Estimated by a model fitted to DFT

Task: estimate the ML-r2SCAN+rVV10 result for the tetragonal MoO2 (101)/B2 YAg (110) interface.
Answer: interface separation energy 3.03 J m-2

Task: estimate the ML-r2SCAN+rVV10 result for the monoclinic Ir4Si5 (001)/cubic Rb2PtCl6 (111) interface (remark: this method failed a lab check: work of separation).
Answer: interface separation energy 1.16 J m-2

Task: estimate the ML-r2SCAN+rVV10 result for P63/mmc Os(0001) on Pmn21 Ag3PS4(100) (remark: this method failed a lab check: work of separation).
Answer: interface separation energy 1.88 J m-2

Task: estimate the ML-r2SCAN+rVV10 result for the hexagonal TaB2 (0001)/hexagonal YGa2 (10-11) interface.
Answer: interface separation energy 3.73 J m-2